ML-HSEsol predicts that the potassium tin telluride K₄SnTe₄ (Cmcm, No. 63) has a formation energy of -0.96 eV/atom.